These notes report only estimates from a machine-learned model of what the named methods would give, not calculations or measurements. Some random noise has been added.

The entry for one Cu atom in place of a host Te atom as a nearest neighbour of one Ta atom adsorbed on the sheet in 1L-MoTe₂ records the ML-predicted HSE pair stabilization energy (energy saved by combining two neutral defects into a neutral complex) as about 1.2 eV.
For a film of TiN (001) on TiO2-terminated SrTiO₃ (001) with O at a coverage of 1/2 ML at the interface (remark: this method failed a lab check: a work of adhesion's change between two substrates), the relaxed film-substrate work of separation expected from ML-predicted r²SCAN+rVV10 is 1.8 J/m^2.
With ML-predicted HSE, the binding energy (positive if they attract) (between neutral defects) for the Cl-F pair (Clᵢ–F_C) in diamond (carbon) is 8.9 eV.
Method: ML-predicted r²SCAN+rVV10; property: relaxed separation work; structure: a film of In (101) on Hf-terminated SrHfO₃ (101) with 3.0 O atoms per square nanometre at the interface (remark: this method failed a lab check: a work of adhesion's change between two substrates); value: about 1.6 J/m^2.
For a system consisting of the V_Ga–F_i center in zinc-blende gallium phosphide, the ML-predicted HSE pair binding energy (isolated defects minus complex) for neutral defects is about 2.77 eV.
For the relaxed interfacial work of separation of Cu (001) bonded to MgB₂ (10-11) with B at 8.7 atoms per nm² in between (remark: not checked against measurements), ML-predicted r²SCAN yields about 2.5 J/m^2.
Our ML-predicted r²SCAN estimate of the best-site segregation energy for an extra Cu atom between lattice sites at the junction of Pt₃Si and Ge (111) (remark: an idealized interface) is -2.43 eV.
According to ML-predicted r²SCAN+rVV10, the relaxed separation work for NiAl (110)/Ta-terminated Ta₂B (001) with O at a dose of 1.3e15 cm^-2 between film and substrate (remark: this method has passed no lab check, and failed one on pairs that react) equals 1.2 J/m^2.
For reference, the ML-predicted HSE binding energy (positive if they attract) (between neutral defects) for a rhenium–ruthenium defect pair (Re_Si–Ru_i) in zinc blende Si0.5Ge0.5 (F-43m, cubic, alloy with ordered site occupancy) is 1.9 eV.
For an interstitial C atom neighboring substitutional Cl in Ge (germanium), ML-predicted HSE gives the binding energy E_b (neutral pair from neutral constituents, positive if bound) as about 2.14 eV.
In ML-predicted HSE, the binding energy (positive if they attract) (between neutral defects) associated with the Bi–vacancy pair (E center) in germanium is 1.4 eV.
ML-predicted HSE predicts the cluster binding energy (isolated neutral vacancy and dopants minus the neutral cluster) for the NGaV cluster in diamond cubic silicon to be 3.7 eV.
Applied to the Ag (111)/Hf-terminated HfB₂ (0001) interface after the addition of S at a coverage of 2/3 ML (remark: this method has passed no lab check, and failed one on pairs that react), ML-predicted r²SCAN+rVV10 gives the film-substrate work of separation (including relaxation, with the impurity remaining on the surface where it is more stable) as 1.1 J/m^2.
For the Pt (111)/Li₂SiO₃ (100) interface after the addition of an amount of S equivalent to 0.60 ML (remark: this method failed a lab check: a work of adhesion's change between two substrates), ML-predicted r²SCAN+rVV10 gives the relaxed separation work as 0.4 J/m^2.
Density functional theory with ML-predicted HSE puts the binding energy of the complex for neutral defects (positive if bound) for the As_C-Pdᵢ complex in 4H-SiC at 1.2 eV.
[ML-predicted HSE] The binding energy (positive if they attract) (between neutral defects) for hydrogen in an interstitial position neighboring a tungsten atom occupying a zinc lattice site in zinc-blende ZnS (F-43m) is about 2.3 eV.
